Estimates, from a fitted model

Table. ML-estimated formation enthalpy [eV/at.].
Hg0.933Ba2Mg0.4Cu0.6O4.16 = -2.06
europium disilicate (Eu₂Si₂O₇) = -3.37
Ir2Se5 = -0.40
Ni₀.₈Li₁₅.₆₂Si₄ = -0.25
BiMnO(NO4) = -1.11
Ni1 S6 Sb2 = -0.29
RbSbO(OH)4 = -1.40
Al1 Cr1 = -0.16
C2 Cl10 Pt1 = -0.41
O4 S1 W1 = -1.67
dihafnium nitride (Hf₂N) = -1.39
Cr1 Ge1 S3 = -0.69
H2 Na2 O5 Se1 = -1.38
Cu1 Mo2 (Fddd) = 0.08
Ce2 N3 Ni1 = -1.41
Fe1.01Te0.72Se0.28 = -0.20